Estimated by a model fitted to DFT

Compound & Theory & Remark & Result \\
\hline
LaPt₂ (110) covered by CoGa (110) & ML-r2SCAN+rVV10 & - & work per unit area to separate the interface into two free surfaces 3 J m-2 \\
YSe (100) covered by HfMo₂ (100) & ML-r2SCAN+rVV10 & - & work per unit area to separate the interface into two free surfaces 2.1 J m-2 \\
hexagonal ZnS (10-10) covered by V₂MoO₈ (010) & ML-r2SCAN+rVV10 & - & work per unit area to separate the interface into two free surfaces 1 J m-2 \\
Fddd TiSi2(111) on Fm-3m Pd(110) & ML-r2SCAN+rVV10 & - & work per unit area to separate the interface into two free surfaces 4.6 J m-2 \\
Ta₂GaC (0001) covered by PtCoO₂ (01-12) & ML-r2SCAN+rVV10 & - & work per unit area to separate the interface into two free surfaces 4.4 J m-2 \\
Li₂Te (110) covered by InSb (110) & ML-r2SCAN+rVV10 & - & work per unit area to separate the interface into two free surfaces 0.7 J m-2 \\
Fd-3m LaPt2(111) on P-4m2 HgCdTe2(100) [zincblende (110)] & ML-r2SCAN+rVV10 & this method failed a lab check: work of separation & work per unit area to separate the interface into two free surfaces 1.8 J m-2 \\
CoAl(110) on MgCO3(10−14) (calcite structure) & ML-r2SCAN+rVV10 & this method failed a lab check: a work of adhesion's change between two substrates & reversible work per unit area to separate the interface into two free surfaces 0.5 J m-2 \\
P4/mmm FeNi(001) on P2/c ScNbO4(110) & ML-r2SCAN+rVV10 & this method failed a lab check: work of separation & work per unit area to separate the interface into two free surfaces 1.7 J m-2 \\
Pm-3m LaPd3(100) on Pmn21 WTe2(001) & ML-r2SCAN+rVV10 & - & work per unit area to separate the interface into two free surfaces 1.4 J m-2 \\
AuSn (10-10) covered by LiZn (111) & ML-r2SCAN+rVV10 & - & work per unit area to separate the interface into two free surfaces 1.7 J m-2 \\
Pm-3m FeCo(110) on Pm-3m TiRe(100) & ML-r2SCAN+rVV10 & - & work per unit area to separate the interface into two free surfaces 4.8 J m-2 \\